{"compound": "a-Ge₀.₁₂Se₀.₃₃S₀.₅₅", "method": "ML-r2SCAN+rVV10", "remark": "a learned potential made the glass", "formation energy [eV atom⁻¹]": -0.03}
{"compound": "Mn1 Sb1 V1", "space_group": "P2", "method": "ML-r2SCAN+rVV10", "E_f [eV atom⁻¹]": -0.20}
{"compound": "Ga–Ge metallic glass (70 at.% Ga and 30 at.% Ge)", "method": "ML-r2SCAN+rVV10", "remark": "a learned potential made the glass", "mass per unit volume [g/cm³]": 5.59}
{"compound": "a-Ti₀.₇₄Al₀.₁₄Hf₀.₁₂O₁.₉₃", "method": "ML-r2SCAN+rVV10", "remark": "a learned potential made the glass", "formation energy [eV atom⁻¹]": -3.35}
{"compound": "Au1 Ca1 Ga6 Rh2 Si1", "space_group": "R3m", "method": "ML-r²SCAN", "room-temperature resistivity [micro-ohm cm]": 28.9}
{"compound": "CdSiP₂ chalcopyrite", "system": "(1 0 3) surface", "method": "ML-r²SCAN", "surface energy γ [J m-2]": 0.95}
{"compound": "Ga2 Hf1 Mg2 S7", "space_group": "P3̄m1", "method": "ML-r²SCAN", "electron effective mass [m₀]": 0.44}
{"compound": "Cd2 Ga6 O14 Sr3", "space_group": "R3̄", "method": "ML-HSE06", "electronic dielectric constant": 3.27}
{"compound": "Ca1 I2", "space_group": "C2/m", "method": "ML-r2SCAN and r2SCAN+rVV10", "electronic dielectric constant": 3.55}
{"compound": "As3 Cu1 Mo1", "space_group": "I4mm", "method": "ML-r²SCAN", "E_f [eV atom⁻¹]": -0.04}
{"compound": "monolayer WS₂ supported on VN (100)", "method": "ML-r2SCAN+rVV10", "unrelaxed work of separation W_sep [J m-2]": 0.57}
{"compound": "Ta2Ge5P10Au3", "space_group": "F-43m", "system": "(100) surface", "method": "ML-PBEsol", "surface energy γ [J m-2]": 0.85}
{"compound": "TiO₂ (100) (P4₂/mnm) on a Sr₄As₂O (101) (I4/mmm) substrate", "method": "ML-r2SCAN+rVV10 with HSE06 band edges", "valence band offset ΔEv (positive if lower in the substrate) [eV]": -2.77}
{"compound": "XeF₂ (101) (I4/mmm) on an InGaO₃ (101̄2) (P6₃/mmc) substrate", "method": "ML-r2SCAN+rVV10 with HSE06 band edges", "valence band offset ΔEv (positive if lower in the substrate) [eV]": -0.03}
{"compound": "Mg11 O26 V6", "space_group": "P1̄", "system": "Vac_O× defect, μ_O at the O-rich limit", "method": "ML-r²SCAN", "ΔEf [eV]": 4.01}
{"compound": "Cu1 Nb1 S3", "space_group": "Pnma", "system": "Mg_Cu defect, in the growth environment that most promotes this defect", "method": "ML-r2SCAN with HSE06 band edges", "remark": "further charges may be stable", "formation energy ΔEf with the Fermi level at the center of the bandgap [eV]": 0.77}
{"compound": "TiO₂ (101) (I4₁/amd) on a LaCuOSe (100) (P4/nmm) substrate", "method": "ML-r2SCAN+rVV10 with HSE06 band edges", "valence band offset ΔEv (positive if lower in the substrate) [eV]": -2.93}
{"compound": "Li1 Mg1 P1", "space_group": "P4/nmm", "method": "ML-HSE06 with spin-orbit coupling where it matters, over all directions", "electron effective mass [m₀]": 0.37}
{"compound": "Al1 Au1 Cu1 Zr1", "space_group": "F4̄3m", "method": "ML-r²SCAN", "predicted band-gap energy [eV]": 0.00}
{"compound": "Cs1 O4 Os1", "space_group": "Pbcn", "system": "(1 1 0) surface, from the bulk band edges", "method": "ML-r²SCAN", "ionization potential (IP) [eV]": 4.64}
{"compound": "a-Nb₀.₆₅Hf₀.₁₈Zn₀.₁₇O₂.₁₅₅", "method": "ML-r2SCAN+rVV10", "remark": "a learned potential made the glass", "mass per unit volume [g/cm³]": 5.36}
{"compound": "In2 Na5 S4 Sb1 Te4", "space_group": "P2", "method": "ML-r2SCANh", "remark": "without LO-TO splitting", "highest-frequency Γ mode without LO–TO splitting [cm-1]": 338}
{"compound": "Ni3 Pd1 Zn4", "space_group": "R3̄m", "system": "(011̄5) surface", "method": "ML-r²SCAN", "surface energy γ [J m-2]": 1.69}
{"compound": "Sr3Ca6Ag2Rh7", "space_group": "P-62m", "method": "ML-r²SCAN", "modulus of rigidity [GPa]": 24.5}